These calculated values have been blurred a little, so none is exact.

For the segregation energy E_seg from the In0.5Al0.5As interior for N in place of As at the interface of In0.5Al0.5As on In0.5Ga0.5As(001) (0.72×10¹⁴ per cm²), the approximate r2SCAN value is about -0.01 eV.
Applied to an In-for-Ga substitution complexed with an interstitial F atom (In_Ga–F_i) in GaN (remark: In_Ga–F_i can rearrange into a lower defect; F_i can rearrange into a lower defect), approximate HSE06 gives the complex binding energy for neutral pair from neutral constituents (positive = bound) as about 0.4 eV.
The approximate HSE06 with spin–orbit coupling value of the E_c(Al0.0625Ga0.9375As) - E_c(AlAs0.9375P0.0625) for the AlAs0.9375P0.0625–Al0.0625Ga0.9375As heterointerface grown on GaAs(001) is about -0.10 eV.
Approximate r2SCAN segregation energy E_seg from the Si0.75Ge0.25 interior for the Si0.75Ge0.25/Si(110) interface containing Li interstitials (incorporated dose: 0.6x10^14 at/cm2) (remark: the alloy is an ordered stand-in): about 0.0 eV.
The approximate r2SCAN result for the segregation energy E_seg from the GaAs interior of the Mn-for-Al or Mn-for-Ga substitution at the heterointerface of Al0.5Ga0.5As on (001)-oriented GaAs (incorporated dose: 1.56x10^14 at/cm2) is about 0.1 eV.
As for La-vacancy-assisted migration of La-site Al in trigonal La2O3 (No. 164, hexagonal, charge state -3) (remark: The lowest form's or the saddle's largest moves, in the smaller cell and then in HSE06, add up to over 0.8 Å, so HSE06's value is less sure), the energy barrier for migration within the (0 0 1) plane with approximate HSE06 comes out at about 2.0 eV.
Turning to an Y-for-Al substitution complexed with an Al vacancy (Y_Al–V_Al) in AlN (remark: Y_Al–v_Al can rearrange into a lower defect), the approximate r2SCAN E(-/0) - E_VBM amounts to 0.72 eV.
The W_sep (unrelaxed) obtained with approximate r2SCAN for the crystalline Ru3Ti/Al2O3 interface, with 7 O/nm² at the interface (remark: a learned potential made the glass) is about 2.25 J m-2.
The entry for crystalline Ti3AlC4 on amorphous HfO2 with 7 O/nm² between them (remark: a learned potential made the glass) records the approximate r2SCAN W_sep (unrelaxed) as 3.59 J m-2.
This section concerns the O-for-As or O-for-P substitution at the heterointerface of In0.5Ga0.5As on (001)-oriented InP (incorporated dose: 0.72x10^14 at/cm2), whose segregation energy E_seg from the In0.5Ga0.5As interior in approximate r2SCAN is about -0.21 eV.
Estimated segregation energy E_seg from the Al0.25Ga0.75N interior for the Al0.25Ga0.75N/GaN(0001) heterostructure with an interfacial N atom replaced by Bi (incorporated dose: 0.95x10^14 at/cm2) (approximate r2SCAN): about -0.33 eV.
